Estimates, from a fitted model

# ML-estimated forbidden gap [eV]
BaWCr₂O₉: 1.72
EuCd₂As₀.₄P₁.₆: 1.09
Bi₂Pt₂S₇: 0.95
LiTl₂F₃: 4.22
SrTeMo2O9: 3.14
In₂Pb₂O₅: 2.73
Ca₂ZnAs₂: 1.49
Cd₂.₉₂Ba₀.₀₈As₂: 0.29
Te₀.₄₉Se₀.₅₁: 0.98
CsTl₀.₇₅₆Br₀.₀₈₄Cl₃: 2.81
Ga3AgTe5: 1.19
CsTl₀.₇₂K₀.₁₈Cl₃: 2.75
NbAg₀.₈Mg₀.₂Se₂O₇ (Cmcm): 3.05
CsAl(GeSe3)2: 2.36
AgAl₀.₃₁Ga₀.₆₉O₂: 2.61
Cs₄HfP₄Se₁₂: 2.02
Cd₀.₁Zn₀.₉Se (F-43m): 2.52
ordered HCd₀.₅Mg₀.₅PO₄: 6.01
CdB₂Se₄: 2.86
EuDyCuS3: 1.87
Rb₂PtS₃: 1.70
Co₀.₂Ni₀.₈Br₂: 2.74
LuAgSe2: 1.79
Ba₂Ni₀.₉₃Mg₀.₀₇WO₆: 3.23
Cu1.95Zn1.1Sn0.8832Si0.0768Se4: 1.09
PbTe0.45V0.05O0.35S0.15 (Fm-3m): 0.60
BN₀.₉₂O₀.₀₈: 5.52
Li2C30H38S2O2: 2.85
Bi₂Te₁.₂₈O₁.₇₂: 0.45
Zn0.01Al0.99P0.99S0.01: 2.51
K2ZrCu2S4: 1.94
Cs₂AgI₀.₁₆Sb₀.₈₄Br₆: 1.99